## V3MnIr4 (Cmmm, No. 65), neutral manganese vacancy defect, μ_Mn at the Mn-rich limit
ML-r²SCAN results
formation energy E_f: 2.56 eV